Estimates for ideal, clean interfaces

1. P63/mcm Zr5Ge3(10-10) on F-43m BeTe(110): ML-predicted r2SCAN+rVV10 (remark: this method failed a lab check: work of separation) work per unit area to separate the interface into two free surfaces 1.86 J/m^2